These calculated values have been blurred a little, so none is exact

Within approximate HSE06, the As_N substitutional defect immediately neighbouring the Ge_Ga substitutional defect in hexagonal GaN is found to have a binding energy with pair and constituents neutral of 0.31 eV. The S_C substitutional defect and a single N interstitial on neighbouring sites in 4H-SiC was studied in approximate HSE06 (remark: N_i can rearrange into a lower defect), where its neutral-state association energy equals 1.21 eV. The F_O-La_Hf complex in polar orthorhombic HfO2 was studied in approximate HSE06 (remark: the host may rearrange around F_O–La_Hf(+2); the host may rearrange around La_Hf(+1)), where its binding energy of the complex formed via F_O(+1) + La_Hf(+1) → F_O–La_Hf(+2) equals -0.1 eV. The first-neighbour pair formed by one O atom in an interstitial position and the Si vacancy in silicon was studied in approximate HSE06, where its pair binding energy (v_Si(+1) + O_i(0) → v_Si–O_i(+1)) equals 1.59 eV.